# ML estimates (not simulated directly)

ML-r2SCAN+U shifted to the HSE06 gap run on PbZnNiO4 (space group Imma) finished: birefringence in the long-wavelength limit = 0.073
ML-r²SCAN run on CoRh2Te2 (space group No. 72) finished: vibrational free energy at 600 K = -169 meV atom⁻¹
ML-r2SCAN with spin–orbit coupling run on MgPPb3Br11 (space group R-3m) finished: r2SCAN Eg w/ SOC = 1.97 eV
ML-r2SCAN+U+rVV10 run on ZnCrF5 (space group No. 14) finished: highest zone-centre LO frequency = 683 cm⁻¹
ML-r2SCAN+U run on TlBiHf2(BO3)4 (space group No. 148), 300 K finished: frequency at which the normalised accumulated lattice thermal conductivity reaches 90% = 273 cm⁻¹
ML-r²SCAN run on (10-10)-oriented Ba2CaO3 surface (space group No. 164) finished: mean tensile surface stress (τ11 + τ22)/2 = 0.30 N/m
ML-r²SCAN run on ScIn6BiSb2Te15 (space group No. 10) finished: estimated minimum direct band gap = 0.67 eV
ML-r²SCAN run on SrAgScSe3 (space group C2/m) finished: C66 = 30.3 GPa